Estimated by a model fitted to DFT

formula, space group, system, theory, remark, result
anatase TiO2, I41/amd, Y atom occupying a Ti site beside substitutional S on the O sublattice, ML-estimated HSE06, shallow levels aren't counted, transition level for +1/-1 relative to the VBM 2.34 eV
wurtzite GaN, -, Li on Ga's site next to Lu on Ga's site, surrogate HSE06, -, "energy lowering upon pairing, Li_Ga(-1) + Lu_Ga(0) → Li_Ga–Lu_Ga(-1) 0.23 eV"
4H-SiC, -, Ge_Si-In_Si complex, surrogate HSE06, shallow levels aren't counted, 0/-1 thermodynamic level below the CBM 2.76 eV
diamond cubic Si, Fd-3m, interstitial N next to interstitial Si, surrogate HSE06, -, fixed-charge binding energy for N_i(-1) + Si_i(0) → N_i–Si_i(-1) 2.8 eV
β-Ga2O3, -, nearest-neighbour pair of the Hf_Ga substitutional defect and interstitial Cr, surrogate HSE06, shallow levels aren't counted, position of the +3/+2 level above the VBM 2.36 eV
w-AlN, -, Cl on N's site next to Si on Al's site, estimated HSE06, shallow levels aren't counted, E(+3/+1) − E_VBM 3.44 eV
α-Al2O3, -, In_Al-Cu_i complex, ML-estimated HSE06, shallow levels aren't counted, (+3/+2) level measured from the valence band maximum 0.78 eV
rutile SnO2, -, complex of germanium at a tin site and an oxygen vacancy, ML-predicted HSE06, -, binding energy (positive if they attract) (Ge_Sn(0) + v_O(0) → Ge_Sn–v_O(0)) 0.4 eV
alpha-quartz SiO2, P3221, Be_Si-C_O complex, ML-estimated HSE06, shallow levels aren't counted, ε(-2/-4) referenced to the valence band edge 6.95 eV
bulk 2H-WS2, -, I on S's site next to Si on W's site, ML-predicted HSE06, -, binding energy evaluated at mid-gap 1.29 eV
h-BN, P63/mmc, vanadium interstitial neighboring a substitutional iodine impurity at the nitrogen site, surrogate HSE06, -, E_b for I_N^+2 + vanadium_i^+1 -> (I_N-vanadium_i)^+3 (positive means attraction) -1.16 eV
"SiGe, ordered as zinc blende (the real alloy is random)", -, vacancy on the Ge sublattice as a nearest neighbour of substitutional Mg on the Si site, ML-predicted HSE06, -, energy released by the reaction Mg_Si(-1) + v_Ge(0) → Mg_Si–v_Ge(-1) 1.71 eV
Si2N2O, Cmc21, single In atom replacing Si and the F-on-O substitution on neighbouring sites, ML-predicted HSE06, -, stabilization energy of the pair in F_O(+1) + In_Si(-1) → F_O–In_Si(0) 1.74 eV
YOF, R-3m, "Li substituting Y and migrating via a Y vacancy, q = -5, rhombohedral", ML-r2SCAN, -, kinetic barrier to long-range diffusion 2.38 eV
monoclinic HfO2, -, 1NN complex of substitutional Y on the Hf site with the B_Hf substitutional defect, ML-estimated HSE06, -, binding energy at E_F = mid-gap 0.28 eV
bulk 2H-WSe2, -, single O interstitial adjacent to the Hf-on-W substitution, estimated HSE06, shallow levels aren't counted, -1/-2 thermodynamic level below the CBM 0.78 eV
HfZrO4, Pc, "single C interstitial adjacent to an extra Cu atom between lattice sites, an ordered alloy", estimated HSE06, -, binding energy (positive if they attract) (C_i(-2) + Cu_i(-1) → C_i–Cu_i(-3)) 0.69 eV
monoclinic ZrO2, -, Na atom at an interstitial site beside a Cu interstitial, ML-HSE06, -, binding energy (positive if they attract) (between neutral defects) 1.17 eV
diamond (carbon), -, vanadium at an interstitial site adjacent to substitutional P, ML-predicted HSE, shallow levels aren't counted, (3+/2+) defect level above the top of the valence band 0.99 eV
cubic Sc2O3, Ia-3, Se on O's site next to interstitial H, surrogate HSE06, -, E_B (neutral) 0.45 eV
wurtzite BeO, -, vacant Be site as a nearest neighbour of In on the Be sublattice, ML-predicted HSE06, shallow levels aren't counted, -1/-3 level relative to the VBM 8.49 eV
GaAs, F-43m, "S migration by the vacancy mechanism, zinc-blende, on As's site, paired with a vacancy of As, charge 0", ML-estimated r2SCAN, -, energy barrier for diffusion (excluding formation) 2.47 eV
periclase (MgO), -, Y_Mg-Cl_i pair, estimated HSE06, -, reaction energy gain for Y_Mg(+1) + Cl_i(+1) → Y_Mg–Cl_i(+2) -0.27 eV
"In0.5Ga0.5As, with In and Ga in alternate (001) planes (the real alloy is mostly random)", -, complex of Nb substituting for In and Sn replacing an In atom, ML-estimated HSE06, -, E_B (neutral) 0.04 eV